A fitted model's guesses for real and hypothetical materials (not first-principles results).

Cu3Au (111)/HfN (110) (rock salt structure) interface by ML-r2SCAN+rVV10 (remark: this method failed a lab check) -> W_sep 3.0 J/m^2
Ti3Hf7O20 (Cmmm), Ti on Hf's site, in the growth that favours it most by ML-r2SCAN with HSE06 band edges (remark: further charges may be stable) -> formation energy with the Fermi level at midgap 0.4 eV
BeCN2 (Pca21) by ML-DFT (r2SCAN) -> electronic contribution to the dielectric constant 4.0
monoclinic NaAlTeS (C2/c) by ML-r2SCAN+rVV10 -> estimated bandgap 3.0 eV
tetragonal Hf2MnGa2 (P4/mbm) by ML-DFT (r2SCAN) -> E_form -0.5 eV/atom
monoclinic BaMg7Zn56O64 (Cm) by ML-hybrid DFT (HSE06) -> electronic contribution to the dielectric constant 3.6
Sr4GeO6 (R-3c) by ML-DFT (r2SCAN) -> effective mass of a hole (m*_h) 2.9 mₑ
tetragonal Ca3Mg2Cu5Ge20O50 (P-4) by ML-DFT (r2SCAN) (remark: without LO-TO splitting) -> ω_max(Γ) 932 1/cm
CuBSe2 (Pna21), Br on Se's site by ML-hybrid DFT (HSE06) (remark: further charges may be stable) -> trap level E_t − E_v (+1/0) 1.3 eV
trigonal Mg2Sb2Te5 (P-3m1) by ML-r2SCAN+rVV10 -> E_form -0.5 eV/atom
a-GeSbTe (atomic ratio Ge:Sb:Te = 21:9:70) by ML-r2SCAN+rVV10 (remark: a learned potential made the glass) -> ΔE_form 0.1 eV/atom
hexagonal Ru (10-10)/hexagonal BN (0001) Schottky contact by ML-r2SCAN+rVV10 with HSE06 band edges (remark: this method failed a lab check) -> Schottky barrier Φ_n 2.5 eV
orthorhombic Sn3AsP3 (010) (Pnma) by ML-DFT (r2SCAN) -> surface energy 0.5 J/m^2
Ba0.5Sr0.5HfO3/SrSn0.5Ti0.5O3 on SrSnO3(001) by an ML model of a dielectric-dependent hybrid + spin-orbit coupling (remark: this method failed a lab check) -> ΔE_v (Ba0.5Sr0.5HfO3 relative to SrSn0.5Ti0.5O3) -0.2 eV
rhombohedral NaTaB3 (R-3m) by ML-r2SCAN+rVV10 -> unscreened plasma frequency 3.5 eV
Amm2 BaTiO3(100) on Pbam Ca2SnO4(010) by ML-r2SCAN+rVV10 with HSE06 band edges -> ΔE_v (BaTiO3 relative to Ca2SnO4) 0.3 eV
Na7BiO6 (P4/m) by ML-DFT (r2SCAN) -> shear modulus μ 29 GPa
cubic YGa (Pm-3m) by ML-DFT (PBEsol) -> resistivity ρ at 300 K 32 μΩ·cm
CH3CsN2O (P212121), Cs migration by the interstitial mechanism, charge: 2, path: the easiest by ML-r2SCAN on a learned potential's paths -> migration energy 0.3 eV
tetragonal AgSbTe2S (P4/mmm) by ML-hybrid DFT (HSE06) -> estimated bandgap 0.0 eV
fcc Ga, dilute solid solution of strontium by ML-DFT (r2SCAN) -> solution enthalpy referenced to the pure solute element 0.2 eV
a-SnSeS (atomic ratio Sn:Se:S = 11:80:9) by ML-r2SCAN with HSE06's shift (remark: a learned potential made the glass; this method failed a lab check) -> estimated E_Tauc 1.4 eV
rhombohedral Sr2NI (10-14)/hexagonal CrSi2 (10-10) heterojunction by ML-r2SCAN+rVV10 with HSE06 band edges -> ΔE_v (Sr2NI relative to CrSi2) -1.4 eV
tetragonal RhZnSi (201) (P4/nmm) by ML-DFT (r2SCAN) -> work function 4.6 eV